La2Pt3Zn (space group R-3m) by ML-r2SCAN → shear modulus G 39 GPa
Zr5Co2Ni (space group P4/mmm) by ML-r2SCAN → shear modulus G 43 GPa
VOs3B4 (space group P-3m1) by ML-r2SCAN → shear modulus G 194 GPa
Sc3Nb9Ni3P8Se (space group Cm) by ML-r2SCAN → shear modulus G 98 GPa
GdEr4Al15 (space group R-3m) by ML-r2SCAN → shear modulus G 67 GPa
Sc10Zn8IrRu (space group P4/mmm) by ML-r2SCAN → shear modulus G 52 GPa
Y2Sc2Zr2BeB11 (space group P-6m2) by ML-r2SCAN → shear modulus G 185 GPa
Ba2PtI2 (space group R-3m) by ML-r2SCAN+D4 → shear modulus G 7 GPa